## tetragonal Mn9Nb4Al3Fe4Ir12 (P4/mmm, #123)
ML-r2SCAN meta-GGA results
E_form: -0.51 eV per atom

## ML gallium(II) sulfide contacted by yttrium (0001)
ML-r2SCAN+rVV10 results
rigid work of separation: 5.50 J/m^2

## ZnCrNbO6 (P42nm)
ML-r2SCAN meta-GGA results
electron band mass: 3.0 mₑ

## LaSb3Te6 (R-3m), Te migration by the interstitial mechanism, path: the easiest
ML-r2SCAN+rVV10 on a learned potential's paths results
migration barrier E_m: 0.31 eV

## AgBiP2S6 bilayer
ML-r2SCAN+rVV10 results
remark: this method failed a lab check
work of separation W_sep: 0.267 J/m^2

## Sr2Al4FeCuSi2 (I4mm)
ML-r2SCAN meta-GGA results
plasma frequency ω_p: 2.76 eV

## SrCr6Ni6 (Amm2)
ML-r2SCAN meta-GGA results
bulk modulus: 108 GPa

## a-ZrO2 with a HfSc overlayer
ML-r2SCAN meta-GGA results
remark: a learned potential made the glass; this method failed a lab check
effective work function: 3.63 eV